Estimated by a model fitted to DFT

With estimated r2SCAN+rVV10, we obtain for rhombohedral CsGeI3(11-20) with a β-SiB3(010) overlayer an interface separation energy of 1.42 J/m².

Calculations on tetragonal La2O2Te(103) with a fcc Au(100) overlayer with estimated r2SCAN+rVV10 (remark: this method failed a lab check: work of separation) yield an interface separation energy of 1.1 J/m².